Estimated by a model fitted to DFT

Within estimated r2SCAN+rVV10, a film of Fm-3m Fe3Al(100) on Cmcm ScGe(010) is found to have a work of separation of 2.6 J/m².

R-3m B13C2(0001) on I4/mmm Ba2ZrO4(001) was studied in estimated r2SCAN+rVV10 (remark: this method failed a lab check: work of separation), where its work of separation equals 1.1 J/m².

Within estimated r2SCAN+rVV10, a film of P-3m1 Ta2C(0001) on Cmcm CaSO4(001) (remark: this method failed a lab check: work of separation) is found to have a work of separation of 0.7 J/m².

Within estimated r2SCAN+rVV10, P-3m1 PtTe2(0001) on I4/m Ti5Se4(100) is found to have a work of separation of 0.4 J/m².

a film of Fd-3m Co3O4(100) on Cmc21 Ca3Ti2O7(100) was studied in estimated r2SCAN+rVV10, where its work of separation equals 2.2 J/m².

a film of Pm-3m TmAu(110) on F-43m AlP(110) was studied in estimated r2SCAN+rVV10 (remark: this method failed a lab check: work of separation), where its work of separation equals 1.8 J/m².

Within estimated r2SCAN+rVV10, P4/mbm Nb3B2(100) on Pnnm PtGe2(101) is found to have a work of separation of 3.7 J/m².

a film of I4/mcm W5Si3(100) on Im-3m W(100) was studied in estimated r2SCAN+rVV10, where its work of separation equals 3.9 J/m².

Within estimated r2SCAN+rVV10, a film of Pm-3m CuAu3(100) on I41/amd ThCl4(001) (remark: this method failed a lab check: work of separation) is found to have a work of separation of 0.5 J/m².

a film of Fm-3m RbF(100) on Cmc21 BaZnF4(010) was studied in estimated r2SCAN+rVV10, where its work of separation equals 0.4 J/m².

Within estimated r2SCAN+rVV10, a film of Pm-3m TiIr3(110) on Cmcm Fe3Al2Si4(021) is found to have a work of separation of 4.8 J/m².

La(111) on Ni2Si(210) (Co2Si structure) was studied in estimated r2SCAN+rVV10 (remark: this method has passed no lab check, and failed one on pairs that react), where its work of separation equals 3 J/m².

Within estimated r2SCAN+rVV10, a film of Pm-3m RuAl(100) on Pm-3m NdCd(110) is found to have a work of separation of 4.1 J/m².

a film of P63/mmc NiAs(10-10) on I222 Ag2BaSnSe4(001) was studied in estimated r2SCAN+rVV10 (remark: this method failed a lab check: work of separation), where its work of separation equals 0.5 J/m².

Within estimated r2SCAN+rVV10, a film of P63mc Ru7B3(10-10) on P63/m Ti3Se4(10-10) is found to have a work of separation of 2.8 J/m².

a film of I-42d AgAlTe2(101) on F-43m AlSb(110) was studied in estimated r2SCAN+rVV10, where its work of separation equals 0.6 J/m².

Within estimated r2SCAN+rVV10, a film of P21/c MoO2(10-1) on R-3c IrF3(10-14) (remark: this method failed a lab check: work of separation) is found to have a work of separation of 2.1 J/m².

Pnma Cr3C(001) on P63/mmc ZrNi3(10-10) was studied in estimated r2SCAN+rVV10, where its work of separation equals 5.2 J/m².

Within estimated r2SCAN+rVV10, a film of Pnma SrNbO3(010) on R-3m LiPb(10-11) is found to have a work of separation of 1.3 J/m².

Pbcn V2C(110) on C2/c Cu6Sn5(100) was studied in estimated r2SCAN+rVV10, where its work of separation equals 3.6 J/m².

Within estimated r2SCAN+rVV10, P63/mmc Zr(10-10) on Pnnm RuAs2(001) (remark: this method failed a lab check: work of separation) is found to have a work of separation of 4.3 J/m².

Within estimated r2SCAN+rVV10, I4/mcm Mo2B(101) on R-3 ZnSnF6(01-12) (remark: this method failed a lab check: work of separation) is found to have a work of separation of 1.7 J/m².

a film of Pnnm Pd2B(101) on I4/mmm ZrH2(112) was studied in estimated r2SCAN+rVV10, where its work of separation equals 3.2 J/m².

a film of P63mc MoN(10-10) on C2/c Ba2ZnO3(001) was studied in estimated r2SCAN+rVV10 (remark: this method failed a lab check: work of separation), where its work of separation equals 1.8 J/m².

a film of Fm-3m YH2(111) on P-3m1 Ta2C(01-11) was studied in estimated r2SCAN+rVV10, where its work of separation equals 2.1 J/m².

Within estimated r2SCAN+rVV10, Pm-3n Mo3Si(100) on P42/nmc HfO2(001) (remark: this method failed a lab check: work of separation) is found to have a work of separation of 1.8 J/m².

Within estimated r2SCAN+rVV10, a film of I41/a BaMoO4(001) on P4/nmm ThOSe(001) is found to have a work of separation of 0.9 J/m².

I4/mmm In(101) on Fm-3m Rb2Se(111) was studied in estimated r2SCAN+rVV10 (remark: this method failed a lab check: work of separation), where its work of separation equals 0.4 J/m².

a film of P4132 Ta3Al2C(110) on Pnma P2O5(100) was studied in estimated r2SCAN+rVV10 (remark: this method failed a lab check: work of separation), where its work of separation equals 0.9 J/m².

Within estimated r2SCAN+rVV10, I4/m Nb5Te4(110) on R-3c LaAlO3(11-20) (remark: this method failed a lab check: work of separation) is found to have a work of separation of 0.8 J/m².

a film of P63mc PbI2(0001) [4H polytype] on I4/m CsAgO(100) was studied in estimated r2SCAN+rVV10, where its work of separation equals 0.2 J/m².

Within estimated r2SCAN+rVV10, a film of Fm-3m Pt(111) on Pnma SrNbO3(010) is found to have a work of separation of 3.2 J/m².